Machine-learning estimates for possibly hypothetical materials

ML-HSE06 run on Ga2S2Se4W (space group P3m1) finished: high-frequency dielectric constant = 8.3